These calculated values have been blurred a little, so none is exact

According to approximate hybrid DFT (HSE06), the C–C complex (CAl–CAl) in corundum (alumina) has a (+3/+2) level relative to the valence band maximum of 0.73 eV. According to approximate hybrid DFT (HSE06), a magnesium divacancy (VMg–VMg) in B1 magnesium oxide (remark: v_Mg–v_Mg(0) can rearrange into a lower defect; the host may rearrange around v_Mg–v_Mg(0)) has a (0/−2) level relative to the valence band maximum of 0.96 eV. At the approximate hybrid DFT (HSE06) level, the Al–B complex (AlC–BC) in diamond (carbon) shows a (+1/0) level relative to the valence band maximum of -0.08 eV. At the approximate hybrid DFT (HSE06) level, In on Hf's site next to S on O's site in monoclinic HfO2 in P21/c (remark: a level of In_Hf–S_O may be missing) shows a (+1/−1) level relative to the valence band maximum of 2.67 eV. According to approximate hybrid DFT (HSE06), Ta on Hf's site next to interstitial O in HfZrO4 in Pc (an ordered alloy) (remark: the host may rearrange around Ta_Hf–O_i(-4); some electrons of Ta_Hf–O_i(-4) may be the host's own; the host may rearrange around Ta_Hf–O_i(-7); Ta_Hf–O_i(-7) may not be converged; some electrons of Ta_Hf–O_i(-7) may be the host's own) has a (−4/−7) level relative to the valence band maximum of 5.42 eV. According to approximate hybrid DFT (HSE06), the Ca–Mg complex (CaGa–MgGa) in wurtzite gallium nitride has a pair binding energy (energy released on pairing) for neutral defects of 0.79 eV. According to approximate hybrid DFT (HSE06), the Sr–vacancy complex (SrLa–VLa) in rhombohedral lanthanum aluminate (remark: Sr_La–v_La(0) has rearranged away from the named sites; the host may rearrange around Sr_La–v_La(0)) has a pair binding energy (energy released on pairing) for (Sr_La-Va_La)^0 formed from Sr_La^-1 + Va_La^+1 of 1.06 eV. According to approximate hybrid DFT (HSE06), the Mg–S complex (MgIn–SP) in zinc-blende indium phosphide in #216 has a pair binding energy (energy released on pairing) for (Mg_In-S_P)^0 formed from Mg_In^-1 + S_P^+1 of 0.66 eV. According to approximate hybrid DFT (HSE06), As on Si's site next to Mg on Si's site in 4H-SiC in P63mc has a pair binding energy (energy released on pairing) for (As_Si-Mg_Si)^+1 formed from As_Si^+1 + Mg_Si^0 of -0.31 eV. At the approximate hybrid DFT (HSE06) level, the Si–H complex (Si_Ge–H_i) in α-quartz germanium dioxide in #152 (remark: the host may rearrange around Si_Ge–H_i(-1)) shows a (+1/−1) level relative to the valence band maximum of 5.11 eV. According to approximate hybrid DFT (HSE06), the Cl–Sr complex (ClO–SrZr) in monoclinic zirconia in #14 (remark: Cl_O–Sr_Zr(+1) has rearranged away from the named sites; the host may rearrange around Cl_O–Sr_Zr(+1)) has a (+1/−1) level relative to the valence band maximum of 1.61 eV. According to approximate hybrid DFT (HSE06), a substitutional Al impurity at the Y site (AlY) in bixbyite yttrium oxide has a (+2/+1) level relative to the valence band maximum of 0.34 eV. According to approximate hybrid DFT (HSE06), the F–O complex (F_i–O_i) in diamond-cubic germanium in #227 has a pair binding energy (energy released on pairing) for (F_i-O_i)^+1 formed from F_i^+1 + O_i^0 of 0.58 eV. At the approximate DFT (r2SCAN) level, Br_i migration in GeSi in #216 (ordered zinc-blende, singly negative) shows an Em (3D) of 1.21 eV. At the approximate hybrid DFT (HSE06) level, Ga on As's site next to N on As's site in zinc-blende GaAs in F-43m (remark: at or just beyond a band edge in HSE06) shows a (+2/+1) level relative to the valence band maximum of 0.13 eV. At the approximate hybrid DFT (HSE06) level, the Fe–Li complex (Fe_Ga–Li_i) in β-gallium oxide shows a pair binding energy (energy released on pairing) for neutral defects of 0.95 eV. At the approximate hybrid DFT (HSE06) level, Hf_i migration in zirconium silicate (ZrSiO4) in #141 (zircon-type, doubly positive) (remark: In r2SCAN a form with the displaced host atom further from the guest, or the host further rearranged, lies up to 0.1 eV below the lowest compact form) shows a migration energy (Em) parallel to [0 0 1] of 0.74 eV. At the approximate DFT (r2SCAN) level, Zr migration by the interstitial mechanism in YOF in R-3m (rhombohedral, charge +4) (remark: In r2SCAN the search met a form with two or more host atoms on other elements' sites, 3.4 eV under the path's top; The lowest form's or the saddle's largest moves, in the smaller cell and then in HSE06, add up to over 0.8 Å, so HSE06's value is less sure) shows a (0 0 1) in-plane migration barrier of 3.92 eV. At the approximate DFT (r2SCAN) level, Ge_i migration in silicon (Si) in #227 (diamond-cubic, doubly positive) (remark: In r2SCAN, at the highest saddle, a mostly empty level lies below the host's valence edge, so the defect may not quite hold this charge there) shows an Em (3D) of 1.52 eV. At the approximate hybrid DFT (HSE06) level, Al on Si's site next to C on N's site in Si2N2O in Cmc21 shows an acceptor ionization energy (0/−1) of 1.07 eV. At the approximate hybrid DFT (HSE06) level, the N–vacancy complex (NTe–VTe) in zinc-blende ZnTe (remark: N_Te–v_Te can rearrange into a lower defect; v_Te can rearrange into a lower defect) shows a pair binding energy (energy released on pairing) for neutral defects of 0.77 eV. According to approximate hybrid DFT (HSE06), the vacancy–H complex (Va_Zn–H_i) in zinc-blende ZnSe in #216 has a pair binding energy (energy released on pairing) for neutral defects of 2.88 eV. At the approximate hybrid DFT (HSE06) level, the Al–C complex (AlSi–CO) in quartz (silica) in #154 (remark: Al_Si–C_O(+3) may not be converged) shows a pair binding energy (energy released on pairing) for (Al_Si-C_O)^+3 formed from Al_Si^+1 + C_O^+2 of 5.19 eV. According to approximate hybrid DFT (HSE06), Be on Al's site next to interstitial H in wurtzite AlN in P63mc has a pair binding energy (energy released on pairing) for neutral defects of 5.22 eV.